Surrogate-model predictions

With surrogate r²SCAN+rVV10, we obtain for C49 ZrSi2(010) on top of tetragonal TiH2(101) an interface separation energy of 2.58 J m-2.
With surrogate r²SCAN+rVV10, we obtain for cubic LaRh2(111) on top of tetragonal NbTe4(111) an interface separation energy of 2.3 J m-2.
With surrogate r²SCAN+rVV10, we obtain for fcc Pt(111) on top of orthorhombic Cu2CdGeS4(010) (remark: this method failed a lab check: work of separation) an interface separation energy of 1.55 J m-2.
With surrogate r²SCAN+rVV10, we obtain for I4/mmm TiH2(112) on Fm-3m ZrN(100) an interface separation energy of 1.84 J m-2.
Calculations on B27-TiB(001) on top of α-V2C(010) with surrogate r²SCAN+rVV10 yield an interface separation energy of 4.66 J m-2.
With surrogate r²SCAN+rVV10, we obtain for P63/mmc GaS(0001) on Fm-3m Li2O(111) an interface separation energy of 0.25 J m-2.
With surrogate r²SCAN+rVV10, we obtain for trigonal Sc2C(0001) on top of hexagonal MgTe(10-10) (remark: this method failed a lab check: work of separation) an interface separation energy of 1.31 J m-2.
With surrogate r²SCAN+rVV10, we obtain for cubic RhSi(111) on top of orthorhombic HfSi(001) an interface separation energy of 4.1 J m-2.
With surrogate r²SCAN+rVV10, we obtain for tetragonal TaO2(100) on top of rhombohedral Al4C3(0001) (remark: this method failed a lab check: work of separation) an interface separation energy of 1.07 J m-2.
Calculations on Pm-3m Ti3AlN(110) on P4/mmm PdHg(101) with surrogate r²SCAN+rVV10 yield an interface separation energy of 3.36 J m-2.
With surrogate r²SCAN+rVV10, we obtain for tetragonal Mo3B2(100) on top of hexagonal WN(10-12) an interface separation energy of 5.31 J m-2.
Calculations on rhombohedral RbLaSe2(11-20) on top of monoclinic As2Te3(001) with surrogate r²SCAN+rVV10 yield an interface separation energy of 0.44 J m-2.